Estimated by a model fitted to DFT

With ML-predicted HSE06, we obtain for Si in place of one Zn atom paired with a Mn_i interstitial in ZnTe (F-43m) (remark: shallow levels aren't counted) an energy of the 0/-1 transition above the valence band top of 1.93 eV.

With ML-predicted HSE06, we obtain for Fe on Al's site next to Y on Al's site in wurtzite AlN (remark: shallow levels aren't counted) a ε(0/-1) − E_V of 3.32 eV.